Every entry in this file is a machine-learned estimate of what the listed functional would return, not a calculated or measured result. Some random noise has been added.

The table lists the ML-predicted HSE06 binding energy (cost of moving the two defects far apart, all species neutral) for germanium with Cl on a host lattice site sitting right next to one Cr atom in place of a host Ge atom as about 1.73 eV.
The ML-predicted HSE06 neutral-pair binding energy for the nearest-neighbour pair of substitutional Re and a substitutional N atom in silicon is about 2.0 eV.
The ML-predicted HSE06 functional places the incremental interstitial binding energy for interstitial vanadium added to a cluster of three P substituted next to a vacancy in silicon (remark: all defects neutral) at 3.0 eV.
For Zr occupying one Si site immediately neighbouring substitutional Na on the Si site in SiGe, ordered as zinc blende (the real alloy is random), the neutral-state binding energy at the ML-predicted HSE06 level of theory is 2.2 eV.
Note on the C interstitial and the Mn interstitial on neighbouring sites in Si (Fd-3m): defect binding energy (pair and separate parts all uncharged, positive means bound) with ML-predicted HSE06 is about 1.86 eV.
Within the ML-predicted HSE06 approximation, the incremental interstitial binding energy for a vacancy whose nearest neighbours include two B in germanium after capturing Pd at an interstitial site (remark: all defects neutral) takes the value 3.44 eV.
[ML-predicted HSE06] The binding energy of the added interstitial for the Zn3V cluster in silicon with one Zr atom in an interstitial position attached (remark: all defects neutral) is 2.5 eV.
Question: For Mn at an interstitial site added to a vacant site bordered by one Mg in substitutional positions in germanium, what is the incremental binding energy (separate cluster and interstitial minus the combined complex, all neutral) in ML-predicted HSE06? Answer: 2.1 eV.
For the Ru_i defect held at a complex of one vacancy and three Be on adjoining lattice sites in germanium, the ML-predicted HSE06 incremental binding energy (separate cluster and interstitial minus the combined complex, all neutral) is 2.3 eV.
The predicted interstitial trapping energy (energy before capture minus energy after, neutral charge states throughout) for one Zr atom in an interstitial position bound to the Te4V complex in Ge (Fd-3m), using ML-predicted HSE06, is 1.73 eV.
